Task: estimate the ML-r2SCAN result for SrAg$_2$GaF$_8$ [P$\bar{1}$, #2].
Answer: rigidity modulus 17.4 GPa

Q: What does ML-HSE06 give for a-SiO$_2$–La$_2$O$_3$–Sc$_2$O$_3$ (83.7 mol% SiO$_2$, 11 mol% La$_2$O$_3$, 5.2 mol% Sc$_2$O$_3$) (remark: a learned potential made the glass)?
A: The estimated band gap E$_g$ including band-tail states is 5.80 eV.

Task: estimate the ML-GW (G₀W₀@r²SCAN) result for ZnHfWO6 [Pbcn].
Answer: estimated E$_{gap}$ 4.81 eV

Q: What does ML-r2SCAN give for Sc3CrN [P3m1]?
A: The rigidity modulus is 46.7 GPa.

Q: What does ML-r²SCAN+rVV10 give for MgBe$_2$WN$_4$ [Cm, #8]?
A: The estimated E$_{gap}$ is 2.77 eV.

Task: estimate the ML-r²SCAN+rVV10 with HSE06 band edges result for selenium substituting for phosphorus in In$_4$AsP$_3$ [Amm2, #38] (remark: further charges may be stable).
Answer: donor level (+/0) above E$_v$ 1.09 eV

Task: estimate the ML-r²SCAN+rVV10 result for Pt(111) on Ta2C(0001) (anti-CdI2 structure) (remark: this method failed a lab check).
Answer: work of separation W$_{sep}$ 6.13 J m⁻²

Q: What does ML-r²SCAN+rVV10 give for Pd3Sc2S6 [P63/mmc]?
A: The bulk modulus is 79 GPa.

Task: estimate the ML-r²SCAN+rVV10 result for the cubic SrTiO$_3$(100)/cubic Fe(100) interface (remark: this method failed a lab check).
Answer: work of separation W$_{sep}$ 3.06 J m⁻²

Q: What does ML-r²SCAN+rVV10 give for the orthorhombic BaSiN$_2$(010)/zircon-type ZrSiO$_4$(110) interface (remark: this method failed a lab check)?
A: The work of separation W$_{sep}$ is 0.42 J m⁻².

Task: estimate the ML-r²SCAN with HSE06's shift result for a-La$_2$O$_3$–HfO$_2$–Al$_2$O$_3$ (30.9 mol% La$_2$O$_3$, 52.9 mol% HfO$_2$, 16.2 mol% Al$_2$O$_3$) (remark: a learned potential made the glass; this method failed a lab check).
Answer: estimated Tauc gap 5.56 eV

Q: What does ML-r²SCAN+U give for PtMgCo3O8 [P2221]?
A: The average electron effective mass is 6.3 m_e.

Q: What does ML-r²SCAN+rVV10 give for a-SiO$_2$–TiO$_2$–B$_2$O$_3$ (74.5 mol% SiO$_2$, 19.1 mol% TiO$_2$, 6.4 mol% B$_2$O$_3$) (remark: a learned potential made the glass)?
A: The mass density is 2.35 g/cm^3.

Task: estimate the ML-r2SCAN result for Rh8Zn3Si5 [Pm].
Answer: estimated E$_{gap}$ 0.00 eV

Q: What does an ML model of the study of a defect (r²SCAN, against HSE06's band edges) give for interstitial F in BiNbO4 [P-1] (remark: further charges may be stable)?
A: The energy of formation of the defect with the Fermi energy at the gap centre, in the growth limit that favours it is 0.93 eV.

Task: estimate the ML-r²SCAN+rVV10 with HSE06 band edges result for a C15 YPt$_2$(110) contact on tetragonal InGaSb$_2$(100) [zincblende (110)] (remark: this method failed a lab check).
Answer: electron Schottky barrier 0.02 eV